Provenance: each value below was estimated by a machine-learned model emulating the named method, and none was calculated or measured. Some random noise has been added.

For Cu(111) in contact with MgGa2O4(001) (spinel structure) across an interface containing N at an areal density of 7.2 nm^-2 (remark: this method failed a lab check: a work of adhesion's change between two substrates), the interfacial work of separation at the ML-r2SCAN+rVV10 level of theory is 0.3 J/m2.
Going by ML-r2SCAN, the segregation energy per atom (most stable interface position minus a position inside the semiconductor) for a single H interstitial at the Si(110) face beneath a layer of HfRu (remark: an idealized interface) should be about -1.3 eV.
The ML-r2SCAN result for the relaxed work of separation of Mo(110) bonded to Co-ended FeSi-type CoSi(111) with C at 7.0 atoms per nm² in between (remark: not checked against measurements) is about 2.8 J/m2.
Our ML-r2SCAN estimate of the interface segregation energy for one Al atom in place of a host Si atom located at the SiGe(001)/C49-TiSi2 (C49) boundary (remark: an idealized interface) is about -0.9 eV.
Next is silicon containing vanadium at an interstitial site attached to a vacancy with four Mg on neighbouring lattice sites (remark: all defects neutral), where ML-HSE06 puts the interstitial trapping energy at about 2.56 eV.
The ML-r2SCAN data give the segregation energy per dopant atom for a substitutional Zn atom where Ba meets SiGe(110) (remark: an idealized interface) as -1.3 eV.
Property: best-site segregation energy (interface minus semiconductor interior); system: the Co/SiGe(110) heterointerface hosting one Nb atom in an interstitial position (remark: an idealized interface); ML-r2SCAN value: -2.1 eV.
The entry for Ti-ended 211 MAX-type Ti2AlN(0001) coated with Nb(110), with 2.6e14 atoms/cm² of C at the boundary (remark: not checked against measurements) records the ML-r2SCAN relaxed work of separation (cost per unit area of detaching the film, with the impurity on the more favourable face) as about 4.86 J/m2.
Based on ML-r2SCAN, the relaxed adhesion energy (work per area to split the interface, minimized over which surface keeps the impurity) for AgMg(110) bonded to fluorite-type CoSi2(111) with O at 0.62 monolayer coverage in between (remark: not checked against measurements) is estimated at 1.90 J/m2.
What does ML-HSE06 give for the neutral binding energy (referenced to the two isolated neutral defects, positive if pairing is favoured) of the Ta interstitial and Te at a site normally held by Se in adjacent positions in the WSe2 (P63/mmc) lattice? about 0.67 eV.
For an extra B atom between lattice sites at the interface between PdGe and Si(001) (remark: an idealized interface), we find the ML-r2SCAN best-site segregation energy to be -3.0 eV.
With ML-HSE06, the defect binding energy (pair and separate parts all uncharged, positive means bound) for a complex of the Cd vacancy and Sb at a site normally held by Cd at nearest-neighbour separation in CdTe is 1.6 eV.
The ML-r2SCAN+rVV10 interfacial work of separation (both surfaces relaxed, impurity retained by the one that binds it more strongly) for bixbyite-type In2O3(110) covered first with F at a coverage of 1/4 ML and then with Pd(001) (remark: this method failed a lab check: a work of adhesion's change between two substrates) is 1.3 J/m2.
If ML-HSE06 is used for interstitial Zr as a nearest neighbour of interstitial Pt in monoclinic ZrO2 (remark: all defects neutral), the resulting binding energy is 0.14 eV.
ML-r2SCAN | Ga on the Si sublattice at an interface site in the Er/Si(110) stack (remark: an idealized interface) | interface segregation energy (referenced to the dopant inside the semiconductor, negative if the best interface site attracts it) | -0.5 eV
In the case of Ru on the B sublattice and a vacancy left by a missing As atom side by side in BAs, the neutral binding energy (referenced to the two isolated neutral defects, positive if pairing is favoured) from ML-HSE06 is about 3.2 eV.
For a single Se atom replacing Si at the interface that Si(110) forms with Sr5Ge3 (relaxed from COD 8101451) (remark: an idealized interface), the dopant segregation energy expected from ML-r2SCAN is -3.18 eV.
The table lists the ML-HSE06 trap binding energy (last interstitial only, all species neutral, positive if trapped) for the defect in silicon made by adding a single Co interstitial to a vacant site bordered by four Al in substitutional positions as 2.3 eV.
